At the ML-r²SCAN level, orthorhombic CoSr2F6 (Cmce) shows an elastic constant (C11) of 121 GPa.

At the ML-r²SCAN level, monoclinic Al7Au4La3 (C2/m) shows an elastic constant (C11) of 160 GPa.

According to ML-r²SCAN, monoclinic Al2Fe4GeSi2 (C2/m) has an elastic constant (C11) of 288 GPa.

At the ML-r²SCAN level, Ca3Y3Pd4 (Amm2) shows an elastic constant (C11) of 83 GPa.